Estimated by a model fitted to DFT

## P63/mcm Ti5Si3(10-10) on Fm-3m HoS(100)
ML-predicted r2SCAN+rVV10 results
W_sep: 2.3 J m⁻²

## Cr(110)/BeTe(110) interface
ML-predicted r2SCAN+rVV10 results
remark: this method failed a lab check: work of separation
W_sep: 1.9 J m⁻²

## Ti3O(10-10)/PbSb2O6(11-20) interface
ML-predicted r2SCAN+rVV10 results
remark: this method failed a lab check: work of separation
W_sep: 4.7 J m⁻²

## Cmcm HfSi2(001) on Fd-3m C(110)
ML-predicted r2SCAN+rVV10 results
remark: this method failed a lab check: work of separation
W_sep: 4.2 J m⁻²

## Pd2B(110)/Cs2SnCl6(111) interface
ML-predicted r2SCAN+rVV10 results
remark: this method failed a lab check: work of separation
W_sep: 0.6 J m⁻²

## Y5Si3(0001)/MnPd(110) interface
ML-predicted r2SCAN+rVV10 results
W_sep: 2.8 J m⁻²

## Ir(001) on TiSi-ended Ti5Si3(10−11) (Mn5Si3 structure)
ML-predicted r2SCAN+rVV10 results
remark: this method has passed no lab check, and failed one on pairs that react
W_sep: 5.6 J m⁻²

## CoSn2(101)/Cu2CdSiSe4(010) interface
ML-predicted r2SCAN+rVV10 results
remark: this method failed a lab check: work of separation
W_sep: 0.7 J m⁻²

## scheelite-type HfGeO4(001) covered by CoAl(110)
ML-predicted r2SCAN+rVV10 results
remark: this method failed a lab check: a work of adhesion's change between two substrates
W_sep: 1.6 J m⁻²

## Pnma Pt3Ge2(100) on Cc Cu2GeS3(010)
ML-predicted r2SCAN+rVV10 results
remark: this method failed a lab check: work of separation
W_sep: 1.8 J m⁻²

## cubic perovskite-type KTaO3(110) covered by AgMg(110)
ML-predicted r2SCAN+rVV10 results
remark: this method failed a lab check: a work of adhesion's change between two substrates
W_sep: 1.1 J m⁻²

## PrB6(111)/monoclinic MoO2(10-1) interface
ML-predicted r2SCAN+rVV10 results
W_sep: 1.8 J m⁻²

## Nb4N5(001)/KCl(100) interface
ML-predicted r2SCAN+rVV10 results
remark: this method failed a lab check: work of separation
W_sep: 0.5 J m⁻²

## δ-MoN-type MoN(0001) covered by Cr(110)
ML-predicted r2SCAN+rVV10 results
remark: this method has passed no lab check, and failed one on pairs that react
W_sep: 4.6 J m⁻²

## Hf(10-11)/BaMg2P2(0001) interface
ML-predicted r2SCAN+rVV10 results
remark: this method failed a lab check: work of separation
W_sep: 1.6 J m⁻²

## hexagonal YSi2(10-10)/InGaP2(100) [zincblende (110)] interface
ML-predicted r2SCAN+rVV10 results
remark: this method failed a lab check: work of separation
W_sep: 1 J m⁻²

## SrGa4(103)/Pd7Se4(010) interface
ML-predicted r2SCAN+rVV10 results
W_sep: 2.4 J m⁻²

## LaNi2(100)/VP(10-10) interface
ML-predicted r2SCAN+rVV10 results
W_sep: 3 J m⁻²

## Sb2Se3(100)/InS(100) interface
ML-predicted r2SCAN+rVV10 results
W_sep: 0.3 J m⁻²

## NaH(100)/SiO2(100) (I-42d) interface
ML-predicted r2SCAN+rVV10 results
W_sep: 1.3 J m⁻²

## ScPd3(111)/rhombohedral LaAlO3(0001) interface
ML-predicted r2SCAN+rVV10 results
remark: this method failed a lab check: work of separation
W_sep: 1.6 J m⁻²

## Y5Ge3(10-10)/KCl(100) interface
ML-predicted r2SCAN+rVV10 results
remark: this method failed a lab check: work of separation
W_sep: 0.6 J m⁻²

## R-3m Ti8C5(01-12) on Fm-3m NdTe(100)
ML-predicted r2SCAN+rVV10 results
W_sep: 1.6 J m⁻²

## VB2(10-11)/Pa(110) interface
ML-predicted r2SCAN+rVV10 results
W_sep: 4 J m⁻²